Surrogate-model predictions

Formula; Symmetry; Case; Theory; Remark; Result
beta-Ga2O3; C2/m; Zr on Ga's site next to interstitial C; ML-predicted HSE; -; complex binding energy (> 0 is attractive) for (Zr_Ga–Cᵢ)[3+] from Zr_Ga[+] + Cᵢ[2+] -0.8 eV
rutile GeO2; P42/mnm; N on O's site next to interstitial Li; ML-HSE; -; complex binding energy (> 0 is attractive) for (N_O–Liᵢ)[4+] from N_O[3+] + Liᵢ[+] -0.6 eV
YOF; R3̄m, no. 166; Srᵢ diffusion, rhombohedral, 2+ charge state; ML-r²SCAN; -; migration barrier 1.84 eV
diamond-cubic Ge; Fd-3m; B on Ge's site next to Zn on Ge's site; surrogate HSE; -; complex binding energy (> 0 is attractive) for Fermi energy at the conduction band edge -0.6 eV
CaF₂; Fm3̄m, no. 225; pair made of Y replacing Ca and a Be interstitial; estimated HSE; -; complex binding energy (> 0 is attractive) for neutral pair from neutral constituents 0.44 eV
bixbyite In2O3; Ia-3; Ti on In's site next to W on In's site; surrogate HSE; shallow levels aren't counted; transition level (4+/3+) above Ev 2.37 eV
YF3; Pnma; W migration by the interstitial mechanism, orthorhombic, charge 0; ML-HSE; -; migration barrier 1.26 eV
monoclinic ZrO₂; -; pair made of S replacing O and a Cl interstitial; estimated HSE; -; complex binding energy (> 0 is attractive) for Fermi level at the host's own trapped hole's level -0.59 eV
β-Si3N4; P63/m; In on Si's site next to O on N's site; ML-HSE; -; complex binding energy (> 0 is attractive) for (In_Si–O_N)[2-] from In_Si[-] + O_N[-] 0.2 eV
tetragonal SrTiO3; I4/mcm; As on O's site next to W on Sr's site; ML-estimated HSE; -; complex binding energy (> 0 is attractive) for neutral pair from neutral constituents 2.23 eV
alpha-Al₂O₃; -; pair made of an Al antisite on the O site and Nb replacing Al; ML-HSE; shallow levels aren't counted; donor level (+/0) above Ev 4.74 eV
wurtzite GaN; P63mc; Ge on Ga's site next to interstitial Ga; ML-estimated HSE; -; complex binding energy (> 0 is attractive) for (Ge_Ga–Gaᵢ)[0] from Ge_Ga[+] + Gaᵢ[+] + 2 e⁻ 0.37 eV
SiC; F4̄3m, no. 216; Coᵢ diffusion, 3C, 2+ charge state; ML-HSE; -; migration barrier 2.56 eV
MgO; -; pair made of Ba replacing Mg and C replacing O; estimated HSE; -; complex binding energy (> 0 is attractive) for neutral pair from neutral constituents 0.77 eV
GaAs; -; pair made of S replacing As and a native As interstitial; ML-predicted HSE; -; complex binding energy (> 0 is attractive) for (S_As–Asᵢ)[2+] from S_As[+] + Asᵢ[+] -0.14 eV
2H-WSe₂; -; pair made of a W vacancy defect and a C interstitial; surrogate HSE; -; complex binding energy (> 0 is attractive) for (Vac_W–Cᵢ)[+] from Vac_W[-] + Cᵢ[2+] 2.62 eV